Estimates for ideal, clean interfaces

Pm-3m NiAl(110) on P63/mmc Mo2GaC(0001) by surrogate r2SCAN+rVV10 => work of separation per unit area 4.51 J/m^2
film of Cu(111) (Fm-3m) on RbTbSe2(10-11) (R-3m) by surrogate r2SCAN+rVV10 (remark: this method failed a lab check: work of separation) => work of separation per unit area 0.73 J/m^2
film of TaN(100) (Fm-3m) on ScRh3(100) (Pm-3m) by surrogate r2SCAN+rVV10 => work of separation per unit area 4.19 J/m^2
film of Er(0001) (P63/mmc) on Nb2GaC(0001) (P63/mmc) by surrogate r2SCAN+rVV10 => work of separation per unit area 3.57 J/m^2
film of Hf(10-10) (P63/mmc) on RbN3(101) (I4/mcm) by surrogate r2SCAN+rVV10 (remark: this method failed a lab check: work of separation) => work of separation per unit area 1.72 J/m^2
Sc(0001) on TaN-ended Ta2N(−12−11) (ε-Fe2N structure) by surrogate r2SCAN+rVV10 (remark: this method has passed no lab check, and failed one on pairs that react) => interface separation energy 3.72 J/m^2
Fm-3m DyH2(111) on P-3m1 Ac2O3(01-11) by surrogate r2SCAN+rVV10 (remark: this method failed a lab check: work of separation) => work of separation per unit area 0.91 J/m^2
Pd(001) deposited on Ta-ended Ta2N(10−11) (ε-Fe2N structure) by surrogate r2SCAN+rVV10 (remark: this method has passed no lab check, and failed one on pairs that react) => interface separation energy 5.33 J/m^2
film of AuSn4(010) (Ccce) on HfB2(10-11) (P6/mmm) by surrogate r2SCAN+rVV10 => work of separation per unit area 1.94 J/m^2
Fm-3m HoTe(100) on R-3m CuCrO2(1-102) by surrogate r2SCAN+rVV10 (remark: this method failed a lab check: work of separation) => work of separation per unit area 1.28 J/m^2
film of NbN(10-10) (P-6m2) on PrAlO3(10-14) (R-3c) by surrogate r2SCAN+rVV10 (remark: this method failed a lab check: work of separation) => work of separation per unit area 1.39 J/m^2
P63/mmc V2AlC(0001) on P-6m2 MoP(10-11) by surrogate r2SCAN+rVV10 => work of separation per unit area 5.06 J/m^2
film of TbZn(111) (Pm-3m) on NiSi(001) (Pnma) by surrogate r2SCAN+rVV10 => work of separation per unit area 3.18 J/m^2
film of SrPd2(111) (Fd-3m) on SiC2N4(111) (Pn-3m) by surrogate r2SCAN+rVV10 (remark: this method failed a lab check: work of separation) => work of separation per unit area 1.54 J/m^2
film of Ir2P(111) (Fm-3m) on Co(10-11) (P63/mmc) by surrogate r2SCAN+rVV10 => work of separation per unit area 3.52 J/m^2
Ag(111) on TaSi2(11−21) (C40 structure) by surrogate r2SCAN+rVV10 (remark: this method has passed no lab check, and failed one on pairs that react) => interface separation energy 2.22 J/m^2